Surrogate-model predictions

baddeleyite-type HfO2, Be_Hf-Zr_Hf pair
functional: surrogate HSE06
reaction energy gain for Be_Hf(+1) + Zr_Hf(0) → Be_Hf–Zr_Hf(+1): 0.14 eV